| compound | functional | remark | formation energy [eV/atom] |
|---|---|---|---|
| amorphous SiLaOx (Si:La = 72:28) | ML-r²SCAN | a learned potential made the glass | -3.14 |